# ML estimates for materials that may not exist

When Ba4HfS6 (C2/c) is calculated with ML-r2SCAN+rVV10 (remark: without LO-TO splitting), the highest-frequency Γ mode without LO–TO splitting is 327 cm^-1.
We ran ML-r2SCAN+U on Ra2MoF8 (C2/m) (remark: without LO-TO splitting) and found that its highest-frequency Γ mode without LO–TO splitting is 590 cm^-1.
When ZrMoS4 (C2/m) is calculated with ML-r2SCAN+U (remark: without LO-TO splitting), the highest-frequency Γ mode without LO–TO splitting is 368 cm^-1.
When Mg5S6 (C2/m) is calculated with ML-r2SCAN+rVV10 (remark: without LO-TO splitting), the highest-frequency Γ mode without LO–TO splitting is 392 cm^-1.
We ran ML-r2SCAN+rVV10 on CaIn4P4S (R3m) (remark: without LO-TO splitting) and found that its highest-frequency Γ mode without LO–TO splitting is 357 cm^-1.
We ran ML-r2SCAN+rVV10 on Sr3SnTeSe4 (P4/nbm) (remark: without LO-TO splitting) and found that its highest-frequency Γ mode without LO–TO splitting is 247 cm^-1.
When PtAs2Se6 (R3) is calculated with ML-r2SCAN+rVV10 (remark: without LO-TO splitting), the highest-frequency Γ mode without LO–TO splitting is 281 cm^-1.
When Y2Zn4ThO4S5 (P-4m2) is calculated with ML-r2SCAN (remark: without LO-TO splitting), the highest-frequency Γ mode without LO–TO splitting is 578 cm^-1.
We ran ML-r2SCAN0 on Dy3InO6 (P321) (remark: without LO-TO splitting) and found that its highest-frequency Γ mode without LO–TO splitting is 636 cm^-1.
When EuTaO4 (P2/c) is calculated with ML-r2SCAN (remark: without LO-TO splitting), the highest-frequency Γ mode without LO–TO splitting is 803 cm^-1.
We ran ML-r2SCAN+rVV10 on AgLaO2 (P21/m) (remark: without LO-TO splitting) and found that its highest-frequency Γ mode without LO–TO splitting is 589 cm^-1.
When Cu6WSiO8 (P63mc) is calculated with ML-r2SCAN (remark: without LO-TO splitting), the highest-frequency Γ mode without LO–TO splitting is 991 cm^-1.
When TlIr(PO4)2 (P21) is calculated with ML-HSE06 (remark: without LO-TO splitting), the highest-frequency Γ mode without LO–TO splitting is 1189 cm^-1.
When Zr4CuInC2 (P-6m2) is calculated with ML-r2SCAN (remark: without LO-TO splitting), the highest-frequency Γ mode without LO–TO splitting is 522 cm^-1.
When Sr2BeSb2 (Ibam) is calculated with ML-r2SCAN (remark: without LO-TO splitting), the highest-frequency Γ mode without LO–TO splitting is 412 cm^-1.
We ran ML-r2SCAN on CaTb2S4 (I-42d) (remark: without LO-TO splitting) and found that its highest-frequency Γ mode without LO–TO splitting is 308 cm^-1.
When BaLaZnRuO6 (Pc) is calculated with ML-r2SCAN (remark: without LO-TO splitting), the highest-frequency Γ mode without LO–TO splitting is 713 cm^-1.
When La2AlInAs2P10 (P-4m2) is calculated with ML-r2SCAN+rVV10 (remark: without LO-TO splitting), the highest-frequency Γ mode without LO–TO splitting is 460 cm^-1.
When Fr4CsTiCd4P2S14 (Cc) is calculated with ML-HSE06 (remark: without LO-TO splitting), the highest-frequency Γ mode without LO–TO splitting is 589 cm^-1.
We ran ML-r2SCAN+rVV10 on Sr3SeS2 (P42/nmc) (remark: without LO-TO splitting) and found that its highest-frequency Γ mode without LO–TO splitting is 240 cm^-1.
When CdCON2H4Cl2 (P-1) is calculated with ML-r2SCAN+rVV10 (remark: without LO-TO splitting), the highest-frequency Γ mode without LO–TO splitting is 3661 cm^-1.
We ran ML-r2SCAN on Fr2RaAm2O7 (I4/mmm) (remark: without LO-TO splitting) and found that its highest-frequency Γ mode without LO–TO splitting is 600 cm^-1.
We ran ML-r2SCANh on Sr3GeO4 (Pmn21) (remark: without LO-TO splitting) and found that its highest-frequency Γ mode without LO–TO splitting is 621 cm^-1.
We ran ML-r2SCAN on PbMg2Br6 (P-31m) (remark: without LO-TO splitting) and found that its highest-frequency Γ mode without LO–TO splitting is 267 cm^-1.
When Am2CuSbSe5 (Pnma) is calculated with ML-r2SCAN+rVV10 (remark: without LO-TO splitting), the highest-frequency Γ mode without LO–TO splitting is 212 cm^-1.
We ran ML-r2SCAN on BYO3 (P4mm) (remark: without LO-TO splitting) and found that its highest-frequency Γ mode without LO–TO splitting is 1311 cm^-1.
When InSiIO6 (P-31c) is calculated with ML-r2SCAN (remark: without LO-TO splitting), the highest-frequency Γ mode without LO–TO splitting is 800 cm^-1.
We ran ML-r2SCAN on LiBF4 (P3121) (remark: without LO-TO splitting) and found that its highest-frequency Γ mode without LO–TO splitting is 1134 cm^-1.
When Sr7SnP6 (Ibam) is calculated with ML-r2SCAN+rVV10 (remark: without LO-TO splitting), the highest-frequency Γ mode without LO–TO splitting is 327 cm^-1.
We ran ML-r2SCAN on BeAl2HfN4 (Pc) (remark: without LO-TO splitting) and found that its highest-frequency Γ mode without LO–TO splitting is 817 cm^-1.
We ran ML-HSE06 on LaScAg10Te8 (Immm) (remark: without LO-TO splitting) and found that its highest-frequency Γ mode without LO–TO splitting is 191 cm^-1.
When Sr2WZrO6 (I4/m) is calculated with ML-r2SCAN+U (remark: without LO-TO splitting), the highest-frequency Γ mode without LO–TO splitting is 801 cm^-1.